Machine-learning estimates, not calculations

Compound	Method	Remark	Work per unit area to separate the interface into two free surfaces [J/m²]
Pm-3m LaCd(110) on P4mm BaTiO3(100)	ML-predicted r2SCAN+rVV10	this method failed a lab check: work of separation	2.5
Lu(10-10) grown on LaOF(101)	ML-predicted r2SCAN+rVV10	this method failed a lab check: work of separation	1.34
BaCu2S2(001) grown on RbNdS2(10-14)	ML-predicted r2SCAN+rVV10	-	1.23
F-43m CuI(110) on R-3m KPrS2(10-14)	ML-predicted r2SCAN+rVV10	-	0.44